# Estimates from a network trained on simulations for known or invented materials (not calculations)

Crystal	Space group	Theory	Mean interband ε2 from 800 to 2500 nm
Th5MgAl6	Immm	ML-DFT (r2SCAN)	53.2
ZrPa3Si3Br6	Cmm2, No. 35	ML-r2SCAN+rVV10	5.4
MgTa2Ru3	P4/mmm	ML-DFT (r2SCAN)	28.0
MnAlFe4Si2	P1, No. 1	ML-DFT (r2SCAN)	32.2
Ir3GaAl2	P4/mmm, No. 123	ML-DFT (r2SCAN)	23.2
Ca2Fe5GaGe2	P4/mbm, No. 127	ML-DFT (r2SCAN)	33.1
B4Au2HN	P-3m1, No. 164	ML-DFT (r2SCAN)	17.1
Bi2HgO6	P42/mnm, No. 136	ML-DFT (r2SCAN)	4.1
TiTaPt2	P4/mmm, No. 123	ML-DFT (r2SCAN)	28.8
Sc14MgHf	P4/mmm, No. 123	ML-DFT (r2SCAN)	40.4
Zr8NiPdPt2	Pm	ML-DFT (r2SCAN)	47.9
V2CoSiRu4	Cm, No. 8	ML-DFT (r2SCAN)	39.8
Zr3Sc9Hg8Rh12Pb3	P1, No. 1	ML-DFT (r2SCAN)	39.6
Ca3Pd7Sb4	Fmmm, No. 69	ML-DFT (r2SCAN)	30.4
Rb4YBi3O12	Im-3m, No. 229	ML-DFT (r2SCAN)	1.1
VW2MoCr	P21/m, No. 11	ML-DFT (r2SCAN)	45.4
Mg16VAl12	R3m	ML-DFT (r2SCAN)	80.3
Ca8Mg2Ni	C2/m, No. 12	ML-DFT (r2SCAN)	28.7
Pt3In5	C2/m, No. 12	ML-DFT (r2SCAN)	44.0
ZrMn3In2Co2	P4/mmm, No. 123	ML-DFT (r2SCAN)	33.1
Y4Sc2In2GaS3	R-3m	ML-DFT (r2SCAN)	26.2
La6IrGa5	Cmmm, No. 65	ML-DFT (r2SCAN)	41.4
Hf9Mn5Al21Cu	P31m	ML-DFT (r2SCAN)	46.2
CuSr2Zn6	P6/mmm	ML-DFT (r2SCAN)	28.9